Machine-learning estimates, not calculations

Crystal; Theory; Remark; Work of separation W_sep [J/m^2]
orthorhombic CrB(021)/rhombohedral LiCoO2(0001); ML-r2SCAN+rVV10; this method failed a lab check: work of separation; 1.1
C40 NbGe2(0001)/trigonal Se(10-10); ML-r2SCAN+rVV10; this method failed a lab check: work of separation; 1.7
TiO2(100) (P42/mnm)/triclinic HfZrO4(110) [baddeleyite (110)]; ML-r2SCAN+rVV10; -; 1.3
tetragonal Ta5Si3(101)/trigonal BaMg2Bi2(0001); ML-r2SCAN+rVV10; this method failed a lab check: work of separation; 1.9